Machine-learning estimates, not calculations

β-Si3N4 (P63/m), Ga on N's site next to a vacancy of Si
functional: estimated HSE06
binding energy (positive if they attract) (Ga_N(+1) + v_Si(-1) → Ga_N–v_Si(0)): 7.3 eV

baddeleyite (ZrO2), V_O-Ni_i complex
functional: ML-estimated HSE06
remark: shallow levels aren't counted
transition level above valence band (+4/+3): 1.77 eV

theta-Al2O3 (C2/m, No. 12), P_Al-Ni_i complex
functional: ML-estimated HSE06
binding energy (positive if they attract) (P_Al(+2) + Ni_i(0) → P_Al–Ni_i(+2)): 0.64 eV

NiSi2 (Fm-3m, No. 225), diffusion of the La_Ni-V_Ni complex, fluorite-type
functional: ML-estimated r2SCAN
migration barrier: 3.81 eV

wurtzite AlN (P63mc), Fe on Al's site next to K on Al's site
functional: ML-predicted HSE06
binding energy (positive if they attract) (between neutral defects): 0.56 eV

zinc-blende SiGe (F-43m, No. 216), Bi_Si-C_i complex, alloy in an ordered configuration
functional: ML-predicted HSE06
remark: shallow levels aren't counted
transition level above valence band (0/-1): 0.65 eV

2H-WS2, Mg_W-N_S complex
functional: ML-predicted HSE06
binding energy (positive if they attract) (Mg_W(0) + N_S(0) → Mg_W–N_S(0)): 0.59 eV

beta-Ga2O3, Sb_Ga-V_Ga complex
functional: estimated HSE06
binding energy (positive if they attract) (Sb_Ga(+2) + v_Ga(-2) → Sb_Ga–v_Ga(0)): 2.08 eV

ferroelectric orthorhombic HfO2, C_O-Cu_Hf complex
functional: ML-HSE06
binding energy (positive if they attract) (Fermi level at the conduction band's bottom): -0.74 eV

SnO2 (P42/mnm, No. 136), diffusion of the Y_Sn-V_Sn complex, rutile, 5- charge state
functional: estimated r2SCAN
migration barrier: 2.76 eV

La2O3 (P-3m1, No. 164), diffusion of the P_La-V_La complex, hexagonal, 1- charge state
functional: ML-predicted r2SCAN
migration barrier: 2.37 eV

hexagonal GaN, C_N-K_i complex
functional: ML-predicted HSE06
remark: shallow levels aren't counted
transition level above valence band (+1/0): 0.38 eV

anatase TiO2, Ca_Ti-La_Ti complex
functional: estimated HSE06
binding energy (positive if they attract) (Ca_Ti(0) + La_Ti(0) → Ca_Ti–La_Ti(0)): 0.36 eV

fluorite CaF2, Al_Ca-Li_i complex
functional: ML-HSE06
binding energy (positive if they attract) (Al_Ca(+1) + Li_i(+1) → Al_Ca–Li_i(+2)): 0.03 eV

rock-salt MgO, Sb_Mg-Te_O complex
functional: ML-HSE06
remark: shallow levels aren't counted
transition level above valence band (+2/+1): 2.96 eV

alpha-quartz SiO2 (P3221, No. 154), C_i-H_i complex
functional: ML-HSE06
binding energy (positive if they attract) (between neutral defects): 3.37 eV

InGaZnO4 (P2/m, No. 10), Ga_O-Na_Ga complex, alloy in an ordered configuration
functional: ML-predicted HSE06
binding energy (positive if they attract) (between neutral defects): 4.98 eV

α-quartz GeO2 (P3121, No. 152), C_O-N_O complex
functional: surrogate HSE06
binding energy (positive if they attract) (C_O(+2) + N_O(+2) → C_O–N_O(+4)): 1.46 eV

bixbyite In2O3 (Ia-3), F on O's site next to Nb on In's site
functional: estimated HSE06
binding energy (positive if they attract) (Fermi level at mid-gap): -0.78 eV

zinc-blende AlAs (F-43m, No. 216), C_As-Sn_Al complex
functional: surrogate HSE06
binding energy (positive if they attract) (Fermi level at mid-gap): 0.57 eV

diamond cubic Si, Pt_Si-Cl_i complex
functional: estimated HSE06
binding energy (positive if they attract) (between neutral defects): 1.46 eV

zinc-blende InP, C_P-Ca_In complex
functional: surrogate HSE06
remark: shallow levels aren't counted
transition level above valence band (+2/+1): 0.01 eV

diamond-cubic Ge (Fd-3m), Bi on Ge's site next to N on Ge's site
functional: estimated HSE06
binding energy (positive if they attract) (Bi_Ge(+1) + N_Ge(-1) → Bi_Ge–N_Ge(0)): 1.32 eV

BN (F-43m, No. 216), diffusion of interstitial Cr, zinc-blende, 3+ charge state
functional: estimated r2SCAN
migration barrier: 2.19 eV

C (Fd-3m, No. 227), C_i-O_i complex
functional: ML-estimated HSE06
binding energy (positive if they attract) (C_i(0) + O_i(-2) → C_i–O_i(-2)): 2.99 eV

ZrN (Fm-3m, No. 225), diffusion of the Li_N-V_N complex, rock-salt
functional: ML-r2SCAN
migration barrier: 3.19 eV

Sc2O3 (Ia-3, No. 206), diffusion of interstitial F, bixbyite, 1+ charge state
functional: surrogate HSE06
migration barrier: 2.67 eV

HfZrO4 (Pc, No. 7), La_Hf-Co_i complex, alloy in an ordered configuration
functional: ML-predicted HSE06
binding energy (positive if they attract) (Fermi level at mid-gap): 0.47 eV

Rh (Fm-3m, No. 225), diffusion of interstitial F, fcc
functional: ML-estimated r2SCAN
migration barrier: 0.85 eV

ZnS (F-43m, No. 216), diffusion of interstitial F, zinc-blende, 1- charge state
functional: surrogate HSE06
migration barrier: 1.26 eV

YF3 (Pnma, No. 62), diffusion of interstitial N, orthorhombic, 3+ charge state
functional: estimated r2SCAN
migration barrier: 0.91 eV

zircon-type HfSiO4, Be_Hf-V_Si complex
functional: ML-predicted HSE06
remark: shallow levels aren't counted
transition level below conduction band (+1/0): 6.71 eV